Please note that all values here are machine-learned estimates of the indicated method's results, not actual calculations or measurements. Some random noise has been added.

Note on the Ni-Ni pair (Ni(La)–Ni(La)) in hexagonal lanthana (P-3m1): complex binding energy (isolated defects minus complex) for neutral defects with estimated HSE is about -0.2 eV.
In the estimated HSE description of Ga on Ge's site next to interstitial F in diamond-cubic Ge (Fd-3m), the binding energy E_b for neutral defects (energy released on pairing) is 0.9 eV.
The segregation energy (best interface site versus semiconductor bulk, negative values favour pile-up) for the PtGe2/Si(110) heterointerface hosting Al substituting for Si (remark: an idealized interface), according to estimated r²SCAN, is -1.5 eV.
The estimated HSE result for the E_bind (> 0 is attractive) for neutral defects of the Ga-W pair (Ga(Ge)–W(i)) in zincblende SiGe (long-range-ordered alloy) is 1.4 eV.
The estimated r²SCAN value of the relaxed interfacial work of separation for Sn(100) on wolframite-structured ZnWO4(010) with 0.40 ML of C where the two meet (remark: not checked against measurements) is 0.3 J m-2.
If estimated HSE is used for a defect pair of the F interstitial and the Ru interstitial in zinc-blende ZnS (No. 216), the resulting binding energy (energy cost of separating the pair) for neutral defects is 3.7 eV.
The entry for a Ti–N defect pair (Ti$_{\mathrm{Ge}}$–N$_{\mathrm{Ge}}$) in Ge records the estimated HSE E$_{bind}$ (neutral defects, energy cost of separating the pair) as 2.31 eV.
Method: estimated HSE; property: pair binding energy (neutral defects, > 0 is attractive); structure: Br on O's site next to Y on Zr's site in ZrSiO4 (I41/amd); value: 5.48 eV.
In the case of a pair made of a substitutional Al dopant and a substitutional Bi dopant in diamond cubic Si, the association energy (neutral pair from neutral constituents, isolated defects minus complex) from estimated HSE is 2.0 eV.
The short answer is that the estimated r2SCAN+rVV10 work of separation (relaxed separated slabs minus the joined interface, per unit area, with the impurity on its preferred side) for Cr(110) on anti-CdI2-structured Ta2C(0001) with Cl at 0.38 monolayer coverage between them (remark: this method has passed no lab check, and failed one on pairs that react) is 0.8 J m-2.
Estimated HSE predicts the E_bind (positive means attraction) for neutral pair from neutral constituents for interstitial Nb next to interstitial Zr in zinc-blende ZnSe (F-43m) to be 1.8 eV.
